* melt-quenched amorphous In<sub>2</sub>O<sub>3</sub>-SiO<sub>2</sub>-WO<sub>3</sub> (molar ratio 40.8:49.3:9.9): ML-r2SCAN+rVV10 (remark: a learned potential made the glass) ΔE<sub>f</sub> -2.26 eV atom⁻¹
* Mg3HfNi2 (space group Fd-3m), neutral Hf vacancy, Hf-rich: ML-DFT-r2SCAN defect formation energy 3.22 eV
* Fe9Ni3Pt2Au7 (space group Cm), Fe and Ni on each other's sites, charge: 0: ML-DFT-r2SCAN formation energy of a pair of neighbouring anti-site defects -0.01 eV
* I4/mcm dinickel boride (110)/I4/mcm pentaniobium trisilicide (101): ML-r2SCAN+rVV10 (remark: this method failed a lab check) work of separation W<sub>sep</sub> 4.98 J m⁻²